AgRhGeO4 (Imma, orthorhombic)
functional: ML-r2SCAN meta-GGA
κ_L (avg., isotopically pure, 300 K, r2SCAN-BTE): 5 W/m·K

Tl2As3N7 (P-42_1m, tetragonal), temperature: 300
functional: ML-r2SCAN meta-GGA
κ_L (avg., isotopically pure, 300 K, r2SCAN-BTE): 1.3 W/m·K

GdMo3WIO13 (P-1, triclinic), temperature: 300 K
functional: ML-r2SCAN meta-GGA
isotopically pure lattice thermal conductivity: 1.2 W/m·K

Zn2InTaN4 (Pmn2_1, orthorhombic)
functional: ML-r2SCAN meta-GGA
κ_L (avg., isotopically pure, 300 K, r2SCAN-BTE): 34 W/m·K

Fe3TaO7 (Cm), at 300 K
functional: ML-r2SCAN+U
isotopically pure lattice thermal conductivity: 4 W/m·K

BaPt(BO3)2 (R-3), at 300 K
functional: ML-r2SCAN meta-GGA
isotopically pure lattice thermal conductivity: 7 W/m·K

ErB6P4S7 (P3, trigonal)
functional: ML-r2SCAN meta-GGA
κ_L (avg., isotopically pure, 300 K, r2SCAN-BTE): 7 W/m·K

CsAg (Fm-3m, cubic)
functional: ML-r2SCAN meta-GGA
κ_L (avg., isotopically pure, 300 K, r2SCAN-BTE): 0.6 W/m·K

LiSrPuO5 (C2/c, monoclinic), temperature: 300
functional: ML-r2SCAN meta-GGA
κ_L (avg., isotopically pure, 300 K, r2SCAN-BTE): 2.6 W/m·K

AgMg3AuO5 (Cm, monoclinic), temperature: 300
functional: ML-r2SCAN meta-GGA
κ_L (avg., isotopically pure, 300 K, r2SCAN-BTE): 20 W/m·K

Si2Sn3Pt5S20 (R3m, rhombohedral)
functional: ML-r2SCAN+rVV10
κ_L (avg., isotopically pure, 300 K, r2SCAN-BTE): 14 W/m·K

ZrZn2GeP3N (P-1, triclinic)
functional: ML-r2SCAN meta-GGA
κ_L (avg., isotopically pure, 300 K, r2SCAN-BTE): 9 W/m·K

Ta2Pd3AlSb (R3m, rhombohedral), temperature: 300
functional: ML-r2SCAN meta-GGA
κ_L (avg., isotopically pure, 300 K, r2SCAN-BTE): 8 W/m·K

Ba2Ca(BO3)2 (C2/c), at 300 K
functional: ML-r2SCAN meta-GGA
isotopically pure lattice thermal conductivity: 2.1 W/m·K

NaInS2 (C2/c, monoclinic), temperature: 300 K
functional: ML-r2SCAN+rVV10
isotopically pure lattice thermal conductivity: 1.6 W/m·K

LiMn2CuRu2O10 (P3_121, trigonal), temperature: 300 K
functional: ML-r2SCAN+U
isotopically pure lattice thermal conductivity: 5 W/m·K